Estimates, from a fitted model

For each compound: ML-estimated volume per atom [Å³ per atom]; ML-estimated formation enthalpy [eV atom⁻¹]
ScPo0.8O0.2: 23, -1.48
ThPt2: 20, -1.21
Np4Ag2O11: 14.0, -2.79
K8UMn2Se2O3: 28, -1.41
RbGaUSe5: 30, -1.20
cesium uranium niobium selenide CsUNbSe6 [P2_1/c, #14]: 30, -1.14
BaNpNbH2O7: 12.9, -2.69
U-Pt-Cd compound UPtCd: 22, -0.58
BaUAsO6F [P2_1/c, #14]: 15.5, -2.87
thorium antimonide Th5Sb4: 29, -1.04
ThH2Ru2: 12.2, -0.38
UMg3Co2: 18.3, -0.09
Th0.92Hf0.08: 32, -0.09
Cs5Th6AgSe27: 32, -1.34
Th-Cd-Rh compound ThCdRh2: 19.2, -0.71
Mg4UP2H6O15: 10.6, -2.38
B10H13COPa: 9.5, -0.33
Sr3U3Se4O21: 15.4, -2.40
Rb5Er4Th4O16F: 17.4, -3.47
sodium polonide: 34, -0.87
NpO3: 16.3, -3.02
Th-Pt compound Th7Pt3: 28, -0.81
HfUCo2Ge4: 16.2, -0.51
potassium cesium thorium chloride KCsThCl6: 32, -2.46